These calculated values have been blurred a little, so none is exact

Formula  Symmetry  Case  Theory  Remark  Result
C  Fd-3m  As migration by the interstitial mechanism, diamond-cubic, charge -1  approximate DFT-HSE06  The program warned of excitonic_instability at the lowest form or on the highest hop, so an electronic state may not be the lowest; At the highest saddle the closed shell isn't the lowest electronic state; If the spin changes on the way, to 2 unpaired electrons, the barrier in r2SCAN could be as low as 7.31 eV; If the spin changes on the way, to 2 unpaired electrons, the barrier in HSE06 could be as low as 7.57 eV  migration barrier for 3D diffusion 8.27 eV
cubic gallium antimonide  F-43m  Au hopping between interstitial positions, zinc-blende, +1 charge state  approximate DFT-r2SCAN  -  migration barrier for 3D diffusion 0.02 eV
TiO2  P42/mnm  In migration by the vacancy mechanism, rutile, on Ti's site, paired with a vacancy of Ti, charge -5  approximate DFT-r2SCAN  The guest and the vacancy have formal charges of one sign, so they may repel, and be kept together only by the definition  migration barrier for 3D diffusion 1.89 eV
BeO  P63mc  In migration by the vacancy mechanism, wurtzite, on Be's site, paired with a vacancy of Be, charge -1  approximate DFT-HSE06  -  migration energy barrier Em parallel to the (0 0 1) plane 2.02 eV
cubic indium phosphide  F-43m  Hf hopping between interstitial positions, zinc-blende, +4 charge state  approximate DFT-r2SCAN  -  migration barrier for 3D diffusion 2.27 eV
cubic yttrium oxide  Ia-3  Ru hopping between interstitial positions, bixbyite, +1 charge state, unpaired electrons: 1  approximate DFT-r2SCAN  If the spin changes on the way, to 3 unpaired electrons, the barrier in r2SCAN could be as low as 2.10 eV; If the spin changes on the way, to 3 unpaired electrons, the barrier in HSE06 could be as low as 2.14 eV  migration barrier for 3D diffusion 2.77 eV
cubic zinc sulfide  F-43m  Li hopping between interstitial positions, zinc-blende, +1 charge state  approximate DFT-r2SCAN  -  migration barrier for 3D diffusion 0.77 eV
cubic titanium nitride  Fm-3m  O hopping between interstitial positions, rock-salt  approximate DFT-r2SCAN  -  migration barrier for 3D diffusion 1.13 eV